Surrogate-model predictions

Within estimated r²SCAN+rVV10, Rh (110)/Ti2GaN (0001) is found to have a work of separation (WoS) of 6.15 J/m².
Within estimated r²SCAN+rVV10, Pd4S (001)/P2O5 (100) (remark: this method failed a lab check: work of separation) is found to have a work of separation (WoS) of 0.51 J/m².
Within estimated r²SCAN+rVV10, TiRu (110)/CuInTe2 (110) (remark: this method failed a lab check: work of separation) is found to have a work of separation (WoS) of 2.21 J/m².
AgI (110)/Ag2O (110) was studied in estimated r²SCAN+rVV10, where its work of separation (WoS) equals 1.01 J/m².
Ti2AlN (0001)/Nb5N6 (0001) was studied in estimated r²SCAN+rVV10, where its work of separation (WoS) equals 2.27 J/m².
Im-3m Cs(100) on I4/mcm SrS2(112) was studied in estimated r²SCAN+rVV10 (remark: this method failed a lab check: work of separation), where its work of separation (WoS) equals 0.86 J/m².
Within estimated r²SCAN+rVV10, Li (110)/BaPdS2 (010) (remark: this method failed a lab check: work of separation) is found to have a work of separation (WoS) of 1.45 J/m².
the Mg-terminated cubic perovskite-structured KMgF3 (001)–Ag (001) interface was studied in estimated r²SCAN+rVV10 (remark: this method failed a lab check: a work of adhesion's change between two substrates), where its interfacial cleavage energy equals 0.47 J/m².
Within estimated r²SCAN+rVV10, Si (111)/AlAs (111)A is found to have a work of separation (WoS) of 1.7 J/m².
P21/c LaVO4(001) on P21/m PbTi3O7(001) was studied in estimated r²SCAN+rVV10, where its work of separation (WoS) equals 1.25 J/m².
Within estimated r²SCAN+rVV10, the wurtzite-structured ZnO (10−10)–Al3Sc (111) interface (remark: this method failed a lab check: a work of adhesion's change between two substrates) is found to have an interfacial cleavage energy of 1.97 J/m².
P213 PtAl(111) on Im-3m W(111) was studied in estimated r²SCAN+rVV10, where its work of separation (WoS) equals 4.84 J/m².
Within estimated r²SCAN+rVV10, TbHg (111)/Ru (0001) is found to have a work of separation (WoS) of 3.47 J/m².
Within estimated r²SCAN+rVV10, CoS2 (100)/SrO (100) (remark: this method failed a lab check: work of separation) is found to have a work of separation (WoS) of 0.73 J/m².
Within estimated r²SCAN+rVV10, TiSi (001)/AlN (0001)A (remark: this method failed a lab check: work of separation) is found to have a work of separation (WoS) of 2.71 J/m².
NiSi (001)/cubic CdSe (110) was studied in estimated r²SCAN+rVV10 (remark: this method failed a lab check: work of separation), where its work of separation (WoS) equals 1.01 J/m².